Surrogate-model predictions

- rhombohedral LiCoO₂(0001) on top of rhombohedral RbLaSe₂(11-20): ML-estimated r2SCAN+rVV10 interface separation energy 1.01 J m-2
- HfO₂(010) [Pbca] on top of tetragonal ZnGa₂S₄(100): ML-estimated r2SCAN+rVV10 interface separation energy 1.15 J m-2
- hexagonal WN(0001) on top of cubic FeCo(110): ML-estimated r2SCAN+rVV10 interface separation energy 5.86 J m-2
- hexagonal YB₂(11-20) on top of hexagonal Re(10-10): ML-estimated r2SCAN+rVV10 interface separation energy 3.97 J m-2